Estimated by a model fitted to DFT

Formula & Theory & Remark & Ideal work of separation [J/m^2] \\
\hline
rhombohedral RbSmS$_{2}$(0001)/cubic gallium antimonide (111)A junction & ML-estimated r2SCAN+rVV10 & - & 0.3 \\
orthorhombic IrGe(001)/face-centered cubic silver(100) junction & ML-estimated r2SCAN+rVV10 & - & 2.2 \\
tetragonal Ta$_{3}$B$_{2}$(110)/cubic Sc$_{3}$InN(110) junction & ML-estimated r2SCAN+rVV10 & - & 3.1 \\
cubic rhodium silicide (100)/cubic MgAu(110) junction & ML-estimated r2SCAN+rVV10 & - & 2.2 \\
CuAu(101)/dimolybdenum boride (101) (CuAl2 structure) & ML-estimated r2SCAN+rVV10 & this method has passed no lab check, and failed one on pairs that react & 3.4 \\
Fm-3m Ni(111) on R-3m RbLuO2(0001) & ML-estimated r2SCAN+rVV10 & this method failed a lab check: work of separation & 0.6 \\
orthorhombic scandium aluminate (001)/cubic iron monosilicide (100) junction & ML-estimated r2SCAN+rVV10 & - & 1.7 \\
face-centered cubic silver(111)/hexagonal cadmium(0001) junction & ML-estimated r2SCAN+rVV10 & - & 1.8 \\
cubic lanthanum tristannide (110)/cubic potassium hexachloroplatinate (110) junction & ML-estimated r2SCAN+rVV10 & this method failed a lab check: work of separation & 1.3 \\
hexagonal zinc(10-10)/rhombohedral sodium yttrium sulfide (10-11) junction & ML-estimated r2SCAN+rVV10 & this method failed a lab check: work of separation & 0.6 \\
cubic YbHg(100)/monoclinic Lu$_{2}$WO$_{6}$(001) junction & ML-estimated r2SCAN+rVV10 & this method failed a lab check: work of separation & 1.9 \\
6H silicon carbide (0001)B/trigonal platinum disulfide (0001) junction & ML-estimated r2SCAN+rVV10 & - & 0.8 \\
cubic TiIr$_{3}$(111)/cubic LaPt$_{2}$(111) junction & ML-estimated r2SCAN+rVV10 & - & 4 \\
tetragonal tin(110)/cubic YPt$_{3}$(110) junction & ML-estimated r2SCAN+rVV10 & - & 3.4 \\
rhenium(0001)/tantalum nitride (10−10) (tungsten carbide structure) & ML-estimated r2SCAN+rVV10 & this method has passed no lab check, and failed one on pairs that react & 3.1 \\
CsCl-type LiTl(100)/cubic Ba$_{3}$SnO(100) junction & ML-estimated r2SCAN+rVV10 & - & 1.2 \\
cubic LaNi$_{2}$(111)/cubic lithium sulfide (111) junction & ML-estimated r2SCAN+rVV10 & this method failed a lab check: work of separation & 0.8 \\
Pt$_{3}$Sn(111)/Sr-ended strontium stannate (010) (orthorhombic perovskite structure) & ML-estimated r2SCAN+rVV10 & this method failed a lab check: a work of adhesion's change between two substrates & 1.2 \\
Pm-3m TlCl(110) on Pn-3m Ag2O(110) & ML-estimated r2SCAN+rVV10 & - & 0.9 \\
cubic LaRu$_{2}$(111)/rutile iridium oxide (101) junction & ML-estimated r2SCAN+rVV10 & - & 3.6 \\
fcc platinum(111)/rhombohedral boron subphosphide (0001) junction & ML-estimated r2SCAN+rVV10 & this method failed a lab check: work of separation & 4.5 \\
Pd(001) on OsB2(110) (ruthenium diboride structure) & ML-estimated r2SCAN+rVV10 & this method has passed no lab check, and failed one on pairs that react & 4.1 \\
cubic scandium fluoride (100)/tetragonal Ba$_{2}$ZrO$_{4}$(001) junction & ML-estimated r2SCAN+rVV10 & - & 1.5 \\
cubic SrHg(100)/orthorhombic calcium zirconate (010) junction & ML-estimated r2SCAN+rVV10 & this method failed a lab check: work of separation & 1.6 \\
α-MoGe$_{2}$(001)/zircon-type gadolinium vanadate (100) junction & ML-estimated r2SCAN+rVV10 & this method failed a lab check: work of separation & 1.3 \\
bcc molybdenum(100)/monoclinic arsenic trisulfide (010) junction & ML-estimated r2SCAN+rVV10 & this method failed a lab check: work of separation & 2.9 \\
bcc niobium(110)/orthorhombic cobalt digermanide (201) junction & ML-estimated r2SCAN+rVV10 & - & 3.9 \\
cubic scandium antimonide (100)/hexagonal molybdenum mononitride (10-10) junction & ML-estimated r2SCAN+rVV10 & - & 1.9 \\
Pnma NiSi(001) on P21212 Pd7Se4(100) & ML-estimated r2SCAN+rVV10 & - & 2.9 \\
I4/mcm CuAl2(211) on Fm-3m Au(110) & ML-estimated r2SCAN+rVV10 & - & 2.8 \\
Cmcm NiB(010) on P6/mmm YbSi2(10-11) & ML-estimated r2SCAN+rVV10 & - & 2.1 \\
tetragonal ditantalum boride (211)/orthorhombic FeAl$_{6}$(001) junction & ML-estimated r2SCAN+rVV10 & - & 4 \\